Surrogate-model predictions

Q: What does estimated r²SCAN+rVV10 give for a film of cubic rubidium bromide (100) on orthorhombic magnesium germanium nitride (010)?
A: The interfacial work of separation is 0.35 J/m2.

Task: estimate the estimated r²SCAN+rVV10 result for a film of fcc rhodium(100) on cubic iron(110).
Answer: interfacial work of separation 5.25 J/m2

Q: What does estimated r²SCAN+rVV10 give for a film of tetragonal niobium phosphide (001) on rhombohedral alumina(0001) (remark: this method failed a lab check: work of separation)?
A: The interfacial work of separation is 1.74 J/m2.

Q: What does estimated r²SCAN+rVV10 give for Fddd RuAl2(001) on P-421m BaTe3(101)?
A: The interfacial work of separation is 1.16 J/m2.